Lu$_{3}$Cu$_{3}$Bi$_{4}$ (I-43d) by ML-r2SCAN and r2SCAN+rVV10 => electronic permittivity 28.1
Mg$_{2}$Mn$_{3}$Cr$_{3}$As$_{3}$O$_{20}$ (P-1) by ML-HSE => electronic permittivity 4.27
Bi$_{2}$Te$_{3}$ (R-3m) by ML-r2SCAN+U+rVV10 and HSE06 => electronic permittivity 22.2
Sr$_{2}$Mg$_{3}$S$_{5}$ (I4/mmm) by ML-r2SCANh => electronic permittivity 4.69
Ba$_{3}$MoN$_{4}$ (P-6m2) by ML-r²SCAN => electronic permittivity by r2SCAN 5.52
Rb$_{2}$BaPbSb$_{2}$ (Pmc2$_{1}$) by ML-r²SCAN => electronic permittivity by r2SCAN 9.9
ZnTiO$_{3}$ (P2$_{1}$2$_{1}$2$_{1}$) by ML-r²SCAN => electronic permittivity 5.44
La$_{6}$UO$_{12}$ (R-3) by ML-r²SCAN => electronic permittivity 4.24